Task: estimate the ML-DFT-r2SCAN result for Au2CaGa (C2221).
Answer: imaginary dielectric function ε2 (interband only) at 2 eV 19.0